## Sn(100)/Cu(110) interface, fit 4
ML-r2SCAN+rVV10 results
remark: this method failed a lab check
W_sep: 2.2 J/m^2

## crystalline Nb3HfC4 deposited on a-ZrO2, interfacial oxygen 7 nm⁻²
ML-r²SCAN results
remark: a learned potential made the glass
ideal work of separation with unrelaxed surfaces: 3.1 J/m^2

## junction between Si1−xGex (x = 0.09375) and Si1−xGex (x = 0.5), strained to Si0.5Ge0.5 (001)
ML-HSE06 + spin-orbit coupling results
remark: this method failed a lab check
ΔEc (Si0.5Ge0.5 relative to Si0.90625Ge0.09375): 0.4 eV

## non-crystalline aluminum tellurium phosphorus oxide (Al0.6Te0.29P0.11O1.755)
ML-r2SCAN+rVV10 results
remark: a learned potential made the glass
mass density: 3.9 g/cc